Estimates for ideal, clean interfaces

Compound	Functional	Remark	Work of separation per unit area [J/m^2]
Fd-3m SrPd2(111) on R-3m AgScO2(0001)	ML-r2SCAN+rVV10	this method failed a lab check: work of separation	3.3
Li(110) [Im-3m] on NbN(100) [Fm-3m]	ML-r2SCAN+rVV10	-	1.7